Surrogate-model predictions

Calculations on rhombohedral BaGeF$_{6}$(01$\bar{1}$2) on monoclinic ZnWO$_{4}$(010) with ML-r2SCAN+rVV10 (remark: this method failed a lab check) yield a work of separation (WoS) of 0.50 J m-2.
With ML-r2SCAN+rVV10, we obtain for monoclinic Y$_{2}$Si$_{2}$O$_{7}$(110) on tetragonal CuAlSe$_{2}$(110) (remark: this method failed a lab check) a work of separation (WoS) of 0.96 J m-2.
Calculations on D0a TaNi$_{3}$(100) on tetragonal AgGaSe$_{2}$(103) with ML-r2SCAN+rVV10 (remark: this method failed a lab check) yield a work of separation (WoS) of 2.22 J m-2.
Calculations on defect chalcopyrite ZnIn$_{2}$Se$_{4}$(100) on cubic Sr$_{3}$SnO(110) with ML-r2SCAN+rVV10 (remark: this method failed a lab check) yield a work of separation (WoS) of 1.47 J m-2.
With ML-r2SCAN+rVV10, we obtain for tetragonal InGaSb$_{2}$(100) [zincblende (110)] on cubic MgAl$_{2}$O$_{4}$(110) (remark: this method failed a lab check) a work of separation (WoS) of 0.73 J m-2.
With ML-r2SCAN+rVV10, we obtain for hexagonal Nb$_{2}$GaC(0001) on cubic PbTiO$_{3}$(100) (remark: this method failed a lab check) a work of separation (WoS) of 3.11 J m-2.
With ML-r2SCAN+rVV10, we obtain for cubic Ca$_{3}$BiN(100) on cubic Ge(100) (remark: this method failed a lab check) a work of separation (WoS) of 1.60 J m-2.
Calculations on P-3m1 SiTe2(0001) on Pm-3n V3Ge(110) with ML-r2SCAN+rVV10 (remark: this method failed a lab check) yield a work of separation (WoS) of 3.41 J m-2.
Calculations on rhombohedral Ba$_{2}$NF(10$\bar{1}$4) on cubic GaSb(110) with ML-r2SCAN+rVV10 (remark: this method failed a lab check) yield a work of separation (WoS) of 0.77 J m-2.
Calculations on rhombohedral LaCuO$_{2}$(01$\bar{1}$2) on rhombohedral Sb$_{2}$Te$_{3}$(0001) with ML-r2SCAN+rVV10 (remark: this method failed a lab check) yield a work of separation (WoS) of 0.39 J m-2.
Calculations on Pnma PdSi(101) on I4/mmm Gd2BiO2(001), fit 2 with ML-r2SCAN+rVV10 (remark: this method failed a lab check) yield a work of separation (WoS) of 2.76 J m-2.
With ML-r2SCAN+rVV10, we obtain for tetragonal InGaP$_{2}$(100) [zincblende (110)] on trigonal Te(10$\bar{1}$0) (remark: this method failed a lab check) a work of separation (WoS) of 0.51 J m-2.
Calculations on orthorhombic IrSi(011) on cubic TiNiSn(110) with ML-r2SCAN+rVV10 (remark: this method failed a lab check) yield a work of separation (WoS) of 3.16 J m-2.
Calculations on tetragonal Cu$_{2}$CdSiTe$_{4}$(001) on orthorhombic RuSb$_{2}$(010) with ML-r2SCAN+rVV10 (remark: this method failed a lab check) yield a work of separation (WoS) of 0.70 J m-2.
Calculations on bcc Ta(110) on cubic ZnS(111)B, fit 4 with ML-r2SCAN+rVV10 (remark: this method failed a lab check) yield a work of separation (WoS) of 3.01 J m-2.
With ML-r2SCAN+rVV10, we obtain for P-6m2 MoP(10-10) on I4/mcm TiSb2(112) (remark: this method failed a lab check) a work of separation (WoS) of 1.80 J m-2.
Calculations on cubic MgAl$_{2}$O$_{4}$(100) on rhombohedral RbTbSe$_{2}$(10$\bar{1}$4) with ML-r2SCAN+rVV10 (remark: this method failed a lab check) yield a work of separation (WoS) of 1.24 J m-2.
Calculations on zinc-blende BeTe(110) on monoclinic ZrO$_{2}$(11$\bar{1}$) with ML-r2SCAN+rVV10 (remark: this method failed a lab check) yield a work of separation (WoS) of 0.89 J m-2.
With ML-r2SCAN+rVV10, we obtain for cubic AuZn(100) on cubic CaO(100) (remark: this method failed a lab check) a work of separation (WoS) of 1.12 J m-2.
Calculations on P4/mbm Nb3Si2(100) on Pna21 CdP2(010) with ML-r2SCAN+rVV10 (remark: this method failed a lab check) yield a work of separation (WoS) of 2.37 J m-2.
Calculations on bcc Li(100) on cubic YSe(100) with ML-r2SCAN+rVV10 (remark: this method failed a lab check) yield a work of separation (WoS) of 0.76 J m-2.
Calculations on TiO$_{2}$(101) [I4$_{1}$/amd] on trigonal CaCd$_{2}$Sb$_{2}$(0001) with ML-r2SCAN+rVV10 (remark: this method failed a lab check) yield a work of separation (WoS) of 0.52 J m-2.
Calculations on tetragonal CuAlSe$_{2}$(101) on tetragonal CuAl$_{2}$(110) with ML-r2SCAN+rVV10 (remark: this method failed a lab check) yield a work of separation (WoS) of 1.17 J m-2.
Calculations on tetragonal InGaAs$_{2}$(001) [zincblende (100)] on rhombohedral BaGeF$_{6}$(11$\bar{2}$0) with ML-r2SCAN+rVV10 (remark: this method failed a lab check) yield a work of separation (WoS) of 0.27 J m-2.
Calculations on hexagonal Ti(0001) on tetragonal CdAs$_{2}$(110) with ML-r2SCAN+rVV10 (remark: this method failed a lab check) yield a work of separation (WoS) of 3.08 J m-2.
With ML-r2SCAN+rVV10, we obtain for I4/mmm Sr2TiO4(110) on I4/mmm ZrH2(101) (remark: this method failed a lab check) a work of separation (WoS) of 1.46 J m-2.
With ML-r2SCAN+rVV10, we obtain for cubic YN(100) on hexagonal NbSi$_{2}$(10$\bar{1}$1) (remark: this method failed a lab check) a work of separation (WoS) of 1.82 J m-2.
With ML-r2SCAN+rVV10, we obtain for cubic SrO(100) on oP$_{10}$-CrB$_{4}$(101) (remark: this method failed a lab check) a work of separation (WoS) of 1.09 J m-2.
Calculations on cuprite Cu$_{2}$O(111) on tetragonal Ca$_{4}$As$_{2}$O(001) with ML-r2SCAN+rVV10 (remark: this method failed a lab check) yield a work of separation (WoS) of 1.59 J m-2.
Calculations on Fd-3m TiW(110) [bcc (110)] on Fd-3m ZnAl2S4(100) with ML-r2SCAN+rVV10 (remark: this method failed a lab check) yield a work of separation (WoS) of 2.54 J m-2.
Calculations on tetragonal PtS(112) on wolframite InNbO$_{4}$(010) with ML-r2SCAN+rVV10 (remark: this method failed a lab check) yield a work of separation (WoS) of 0.96 J m-2.
Calculations on cubic SrF$_{2}$(110) on half-Heusler YNiSb(110) with ML-r2SCAN+rVV10 (remark: this method failed a lab check) yield a work of separation (WoS) of 0.92 J m-2.